# Predictions of a model fitted to DFT for materials that may not exist (not first-principles results)

Calculations on NiAl (110) on top of Pd₂Si (0001) with ML-r²SCAN+rVV10 (remark: this method failed a lab check) yield a W_sep of 2.87 J/m2.
With ML-r²SCAN+rVV10, we obtain for Pt (001) on top of Ta-terminated ε-TaN-type TaN (0001) (remark: this method failed a lab check) a W_sep of 6.50 J/m2.
Calculations on Pb (001) on top of V₂C (111) with ML-r²SCAN+rVV10 (remark: this method failed a lab check) yield a W_sep of 1.98 J/m2.
Calculations on AgMg (110) on top of Nb-terminated NbB₂ (0001) with ML-r²SCAN+rVV10 (remark: this method failed a lab check) yield a W_sep of 3.15 J/m2.
Calculations on Ga (010) on top of Y₂Si₂O₇ (110) with ML-r²SCAN+rVV10 (remark: this method failed a lab check) yield a W_sep of 0.73 J/m2.
Calculations on Cu₃Au (111) on top of ScPO₄ (100) with ML-r²SCAN+rVV10 (remark: this method failed a lab check) yield a W_sep of 0.61 J/m2.
Calculations on CuAu (101) on top of NbN (110) with ML-r²SCAN+rVV10 (remark: this method failed a lab check) yield a W_sep of 2.63 J/m2.
Calculations on Mg (0001) on top of YPO₄ (100) with ML-r²SCAN+rVV10 (remark: this method failed a lab check) yield a W_sep of 0.61 J/m2.
With ML-r²SCAN+rVV10, we obtain for CuAu (101) on top of Al-terminated Ti₂AlC (0001) (remark: this method failed a lab check) a W_sep of 2.96 J/m2.
Calculations on Cu(111) on La2SiO5(−101) (X1 oxyorthosilicate structure) with ML-r²SCAN+rVV10 (remark: this method failed a lab check) yield a W_sep of 0.91 J/m2.
Calculations on CuPd(110) on Bi2O3(010) (bismite structure) with ML-r²SCAN+rVV10 (remark: this method failed a lab check) yield a W_sep of 0.96 J/m2.
With ML-r²SCAN+rVV10, we obtain for W (110) on top of corundum-type Ga₂O₃ (112̄0) (remark: this method failed a lab check) a W_sep of 2.73 J/m2.
Calculations on TiAl(101) on W2C(111) (ζ-Fe2N structure) with ML-r²SCAN+rVV10 (remark: this method failed a lab check) yield a W_sep of 3.80 J/m2.
With ML-r²SCAN+rVV10, we obtain for Ir (001) on top of BaF₂ (111) (remark: this method failed a lab check) a W_sep of 0.66 J/m2.
With ML-r²SCAN+rVV10, we obtain for Rh(001) on HfN(001) (rock salt structure) (remark: this method failed a lab check) a W_sep of 4.54 J/m2.
Calculations on Pt (001) on top of Ta-terminated tungsten carbide-type TaN (101̄1) with ML-r²SCAN+rVV10 (remark: this method failed a lab check) yield a W_sep of 5.63 J/m2.